ML-r2SCAN+rVV10 gives a-Ga$_{32}$In$_{8}$As$_{12}$Se$_{48}$ (remark: a learned potential made the glass) a mean bond length of 2.50 Å.

ML-DFT-r2SCAN predicts that Rh$_{2}$Sc$_{3}$Ge$_{4}$ (space group C2/m) has an elastic constant (C66) of 80 GPa.

ML-r2SCAN with HSE06 band edges gives the Ca$_{3}$Au–AlSb(001) interface (remark: this method failed a lab check) a hole barrier of 1.1 eV.

ML-r2SCAN+U shifted to the HSE06 gap gives CrSc$_{5}$Fe$_{3}$Cu$_{3}$O$_{15}$ (space group P-1) a birefringence at 589 nm of 0.3.

ML-DFT-HSE06 predicts that Ra2BN2Br (space group Pnma) has a birefringence of 0.07.

ML-DFT-r2SCAN predicts that PtHfSi$_{2}$ (space group Cmcm) has a mean interband ε2 from 800 to 2500 nm of 38.

ML-DFT-r2SCAN gives Rh$_{6}$TiGe (space group P4/mmm) a mean interband ε2 from 800 to 2500 nm of 52.

ML-DFT-r2SCAN gives Hf6PtGa (space group Pm-3) a reflectance (650 nm) of 68 %.

ML-DFT-r2SCAN gives Cu$_{4}$Pd$_{15}$Cr (space group P4/mmm) an absorption of a small sphere in water (400 to 700 nm) of 16 μm²/μm³.

ML-DFT-r2SCAN gives Cu$_{6}$Ge$_{5}$Sb$_{5}$Mo$_{4}$ (space group P-6m2) an elastic constant (C11) of 207 GPa.

ML-DFT-r2SCAN predicts that Ca6V3Zn8Ag4W3 (space group P21/m) has a magnetisation of 0.01 T.

ML-r2SCAN+rVV10 predicts that Sn$_{2}$MgBa (space group R-3m) has an interband ε2 (1.25 eV) of 13.